Estimated by a model fitted to DFT

{"compound": "Ru", "space_group": "P63/mmc", "system": "H migration by the vacancy mechanism, hcp, on Ru's site, paired with a vacancy of Ru", "method": "ML-estimated r²SCAN", "migration barrier [eV]": 1.14}
{"compound": "diamond-cubic Ge", "space_group": "Fd-3m", "system": "interstitial H next to interstitial Li", "method": "estimated HSE06", "binding energy (positive if they attract) (between neutral defects) [eV]": 1.44}
{"compound": "3C-carborundum", "space_group": "F4̄3m, cubic", "system": "defect pair of C-site P and C-site B", "method": "estimated HSE06", "remark": "shallow levels aren't counted", "transition level above valence band (+1/0) [eV]": 0.43}
{"compound": "β-trisilicon tetranitride", "system": "defect pair of a Si-on-N antisite and N-site P", "method": "ML-estimated HSE06", "remark": "shallow levels aren't counted", "transition level above valence band (+3/+2) [eV]": 0.22}
{"compound": "wurtzite gallium mononitride", "space_group": "P6₃mc, hexagonal", "system": "defect pair of interstitial Li and Ga-site Hf", "method": "ML-estimated HSE06", "binding energy (positive if they attract) (Hf_Ga(+1) + Li_i(+1) → Hf_Ga–Li_i(+2)) [eV]": -0.39}
{"compound": "anatase titanium(IV) oxide", "system": "Br hopping between interstitial positions, q=+3", "method": "estimated r²SCAN", "migration barrier [eV]": 1.33}
{"compound": "β-gallia", "system": "defect pair of interstitial Na and a Ga interstitial", "method": "estimated HSE06", "binding energy (positive if they attract) (Ga_i(+3) + Na_i(+1) → Ga_i–Na_i(+4)) [eV]": -0.87}
{"compound": "tetragonal germanium oxide", "system": "defect pair of Ge-site Zr and Ge-site Sb", "method": "ML-estimated HSE06", "binding energy (positive if they attract) (Sb_Ge(+1) + Zr_Ge(0) → Sb_Ge–Zr_Ge(+1)) [eV]": 0.05}